# ML estimates

Ba4SrCa3BiI13(1 1 0) in #36 was studied in ML-r2SCAN+rVV10, where its valence band maximum below the vacuum level equals 5.0 eV. Within ML-r²SCAN, MgCaH4(0 0 1) in #129 is found to have a valence band maximum below the vacuum level of 4.9 eV. CuTiO3(0 0 1) in #62 was studied in ML-r2SCAN+U, where its valence band maximum below the vacuum level equals 6.6 eV. The (100) surface of MgTeO4 in P4/m was studied in ML-r²SCAN, where its valence band maximum below the vacuum level equals 8.0 eV. Within ML-r²SCAN, Zr2ScTlIn2Te6S3(0 2 -1) in #1 is found to have a valence band maximum below the vacuum level of 5.5 eV. PbZrO3(1 1 1) in #221 was studied in ML-r²SCAN, where its valence band maximum below the vacuum level equals 5.7 eV. Within ML-r2SCAN+rVV10, RbAgMoS4(1 0 0) in #3 is found to have a valence band maximum below the vacuum level of 5.7 eV. The (011) surface of Mo2SBr2 in Cmcm was studied in ML-r2SCAN+rVV10, where its valence band maximum below the vacuum level equals 5.1 eV. SnSr3Sb2N6(1 1 -1) in #4 was studied in ML-r2SCAN+rVV10, where its valence band maximum below the vacuum level equals 3.7 eV. Within ML-r2SCAN+rVV10, YMg3AsP2(10-10) in #186 is found to have a valence band maximum below the vacuum level of 4.5 eV. Within ML-r2SCAN+rVV10, the (212) surface of C6H8CaN2O8S2 in P-1 is found to have a valence band maximum below the vacuum level of 6.5 eV. Within ML-r²SCAN, the (100) surface of NaLi2Au3S3 in C2/m is found to have a valence band maximum below the vacuum level of 4.5 eV.